Surrogate-model predictions

| crystal | symmetry | system | functional | result |
|---|---|---|---|---|
| β-gallium(III) oxide | - | complex formed by sodium at an interstitial site and a germanium substitutional on gallium | ML-hybrid DFT (HSE06) | Eb (Ge_Ga^+1 + Na_i^+1 → (Ge_Ga-Na_i)^+2, positive = bound) -0.37 eV |
| alpha-SnO | P4/nmm | Na on Sn's site next to Si on O's site | ML-predicted hybrid DFT (HSE06) | Eb (Na_Sn^-1 + Si_O^+4 + 2 h⁺ → (Na_Sn-Si_O)^+5, positive = bound) 2.73 eV |
| 2H-WS2 | P63/mmc | Ba on W's site next to Y on W's site | ML-predicted hybrid DFT (HSE06) | Eb (Ba_W^-2 + Y_W^-1 → (Ba_W-Y_W)^-3, positive = bound) -0.17 eV |
| germanium-I | - | complex formed by lithium at an interstitial site and lithium at an interstitial site | ML-estimated hybrid DFT (HSE06) | Eb (Li_i^+1 + Li_i^+1 → (Li_i-Li_i)^+2, positive = bound) -0.24 eV |
| c-boron arsenide | - | complex formed by a tellurium substitutional on arsenic and a magnesium substitutional on boron | ML-estimated hybrid DFT (HSE06) | Eb (Mg_B^-1 + Te_As^+1 → (Mg_B-Te_As)^0, positive = bound) 0.67 eV |
| sphalerite-type cadmium telluride | - | complex formed by iron at an interstitial site and a silver substitutional on cadmium | ML-hybrid DFT (HSE06) | Eb (Fermi level in the middle of the gap, positive = bound) 0.48 eV |
| HfZrO4 (HZO) | #7 | complex formed by a silicon substitutional on zirconium and a silver substitutional on hafnium, ordered alloy | ML-predicted hybrid DFT (HSE06) | Eb (Ag_Hf^-1 + Si_Zr^+1 → (Ag_Hf-Si_Zr)^0, positive = bound) 1.02 eV |
| wurtzite beryllium oxide | - | complex formed by a niobium substitutional on beryllium and a calcium substitutional on beryllium | estimated hybrid DFT (HSE06) | Eb (Ca_Be^0 + Nb_Be^+2 → (Ca_Be-Nb_Be)^+2, positive = bound) 0.24 eV |